According to ML-r2SCAN+U, Mg2NiO2 (C2/c) (remark: without LO-TO splitting) has a top optical phonon of 611 cm-1.
According to ML-DFT (r2SCAN), CrSi (Pm-3m) (remark: without LO-TO splitting) has a top optical phonon of 285 cm-1.
At the ML-DFT (r2SCAN) level, Ce3S4 (Pbam) (remark: without LO-TO splitting) shows a top optical phonon of 288 cm-1.
At the ML-DFT (r2SCAN) level, InBa2TlSe4 (Cmmm) (remark: without LO-TO splitting) shows a top optical phonon of 172 cm-1.